Machine-learning estimates, not calculations

Formula, Theory, Remark, Work of separation [J m⁻²]
Cu3Au-type HfIr₃(111) on a cubic InSb(111)A substrate, surrogate r2SCAN+rVV10, this method failed a lab check: work of separation, 2.5
Fm-3m Fe3Al(110) on Pm-3m LuPd(110), surrogate r2SCAN+rVV10, -, 2.9
cubic Ir(111) on a monoclinic Zn₃Mo₂O₉(001) substrate, surrogate r2SCAN+rVV10, this method failed a lab check: work of separation, 1.3
Ta₂B(101) (CuAl2 type)/Rh(001) interface, surrogate r2SCAN+rVV10, "this method has passed no lab check, and failed one on pairs that react", 5.7